Machine-learning estimates, not calculations

At the surrogate HSE06 level, the nearest-neighbour pair of Fe substituting for Al and C at an interstitial site in wurtzite AlN (P63mc) (remark: shallow levels aren't counted) shows a +2/+1 transition level relative to the CBM (downward) of 4.51 eV.

At the ML-predicted HSE06 level, the nearest-neighbour configuration of the Y-on-Hf substitution and the P_Hf substitutional defect in monoclinic HfO2 shows a binding energy in the neutral charge state of 4.37 eV.

At the ML-predicted HSE06 level, aluminum at a silicon site next to iron on the carbon site in 3C-SiC shows a binding energy (positive if they attract) (Fermi level at the valence band's top) of 1.24 eV.

According to estimated HSE06, a single La atom replacing Si adjacent to substitutional Na on the Hf site in HfSiO4 (I41/amd) has a charge-neutral pair binding energy of 2.36 eV.

At the ML-HSE06 level, the Na_In-Zr_Ga pair in crystalline InGaZnO4, with Ga and Zn ordered in rows (remark: shallow levels aren't counted) shows a position of the 0/-1 level above the VBM of 0.62 eV.

According to estimated HSE06, the first-neighbour pair formed by a single Li atom replacing B and Nb at a site normally held by B in cubic BN has a charge-conserving binding energy for Li_B(-2) + Nb_B(+1) → Li_B–Nb_B(-1) of 1.93 eV.

According to ML-estimated HSE06, a complex of S replacing a Si atom and substitutional Sc on the Ge sublattice in zinc-blende SiGe (F-43m) (an ordered alloy) (remark: shallow levels aren't counted) has a E_C − ε(+1/0) of 0.28 eV.

At the ML-estimated HSE06 level, Be at a Hf site next to the Hf vacancy in HfZrO4 (Pc) (an ordered alloy) (remark: shallow levels aren't counted) shows a ε(0/-1) above the valence band maximum of 1.49 eV.

According to ML-predicted HSE06, a Cl atom occupying an O site next to I in place of one O atom in monoclinic ZrO2 (P21/c) (remark: shallow levels aren't counted) has a transition level above valence band (+4/+2) of 0.68 eV.

At the estimated HSE06 level, a Cr interstitial beside Na on the Zn site in wurtzite ZnO shows a E_B (neutral) of 3.23 eV.

According to ML-predicted r2SCAN, the +1 state of Zr in interstitial configuration in Si (diamond-cubic) has a kinetic barrier to long-range diffusion of 2.3 eV.

According to ML-predicted HSE06, the As_P substitutional defect immediately neighbouring an empty In lattice site in zinc-blende InP has a binding energy (Fermi level at mid-gap) of 0.61 eV.

At the ML-predicted HSE06 level, the nearest-neighbour pair of substitutional Li on the Ga site and Ta on the Ga sublattice in β-Ga2O3 (remark: shallow levels aren't counted) shows a location of ε(+1/0) above the valence band edge of 0.91 eV.

At the ML-predicted r2SCAN level, substitutional Mo on the Ti sublattice diffusing with a Ti vacancy [-2] in rutile TiO2 shows a migration barrier of 2.26 eV.

According to estimated HSE06, Fe on Ga's site next to Ga on N's site in wurtzite GaN (P63mc) (remark: shallow levels aren't counted) has a transition level above valence band (-1/-2) of 3.18 eV.

At the surrogate HSE06 level, the Mo_In-C_i complex in bixbyite In2O3 (remark: shallow levels aren't counted) shows a +6/+5 transition level relative to the CBM (downward) of 1.7 eV.

At the ML-estimated r2SCAN level, Zn migration by the interstitial mechanism in Al2O3 (R-3c) (corundum, charge 0) shows a rate-limiting migration barrier of 1.47 eV.

According to ML-estimated HSE06, substitutional Ti on the B sublattice paired with interstitial Co in zinc-blende BAs has an energy gain upon Ti_B(0) + Co_i(+1) → Ti_B–Co_i(+1) of 0.37 eV.

According to estimated HSE06, Re at a Zn site paired with a H interstitial in cubic ZnS has a neutral binding energy of 2.01 eV.

According to estimated HSE06, the +4 state of Hf_int in Cu2O (Pn-3m) (cuprite) has a migration barrier of 1.09 eV.

At the estimated HSE06 level, sulfur on the germanium site paired with yttrium at a germanium site in germanium (remark: shallow levels aren't counted) shows a 0/-1 level relative to the VBM of 0.62 eV.

According to ML-predicted HSE06, a complex of the Y-on-Sn substitution and Sc occupying one Sn site at nearest-neighbour separation in rutile SnO2 has a binding energy when E_F lies at the valence band's top of 0.9 eV.

At the surrogate HSE06 level, germanium on the carbon site next to platinum on the carbon site in diamond shows a binding energy for Ge_C(0) + Pt_C(-1) → Ge_C–Pt_C(-1) of -0.17 eV.